melt-quenched amorphous Ta18.8Y7.2Ge5.3O68.6 | ML-DFT-r2SCAN (remark: a learned potential made the glass) | predicted electronic band gap taking tail states into account: 3.81 eV
Ni4PdAlP [P4/mmm, no. 123] | ML-DFT-r2SCAN | unscreened plasma frequency: 2.95 eV
CaZr(PO4)2 [C2/m, no. 12], (310) surface | ML-DFT-r2SCAN | r2SCAN-calculated hydrogen adsorption energy ΔE_H: 0.84 eV
LuFeO3 [Pnma, no. 62] | ML-HSE06, on the structure from r2SCAN+U | optical permittivity ε_opt: 5.02
Zn3WO6 [R3] | ML-r2SCAN+U | average electron effective mass: 1.28 m0
La3Pd2Cu3 [P-62m] | ML-DFT-r2SCAN | incompressibility: 71 GPa
Pd6AgZn [P4/mmm, no. 123] | ML-DFT-r2SCAN | unscreened plasma frequency: 5.85 eV
Fr3KTe2O8 [P-3m1, no. 164] | ML-DFT-r2SCAN (remark: without LO-TO splitting) | maximum zone-center phonon frequency (no LO-TO splitting): 837 cm^-1
Bi2Al4O9 [Pbam, no. 55], tin dopant on a bismuth site, at the chemical potential limit most favorable to the defect | ML-r2SCAN with HSE06 band edges (remark: further charges may be stable) | midgap formation energy: 1.52 eV
Hf3ZrBN3 [P321] | ML-DFT-r2SCAN | incompressibility: 247 GPa
Ti [P63/mmc], dilute Ge solute | ML-DFT-r2SCAN | solution energy referenced to the solute's elemental chemical potential: -1.35 eV
NiSb on c-BN(001) | ML-DFT-r2SCAN | specific interface energy γi: 4.90 J m-2
CoMg/HfSiO4 stack | ML-DFT-r2SCAN (remark: a learned potential made the glass) | work of separation W_sep without relaxation: 1.32 J m-2
Y3Si5/AlGaSb2(001) metal-semiconductor junction | ML-DFT-r2SCAN | specific interface energy γi: 0.27 J m-2
β-Al0.75In0.25GaO3/β-In0.5Ga1.5O3 on β-In0.25Ga1.75O3(010) | an ML model of a dielectric-dependent hybrid with spin–orbit coupling (remark: this method failed a lab check) | valence band step from β-In0.5Ga1.5O3 to β-Al0.75In0.25GaO3: 0.00 eV
As12H14BeN8 [P21/c, no. 14] | ML-DFT-HSE06 | predicted band gap Eg: 2.85 eV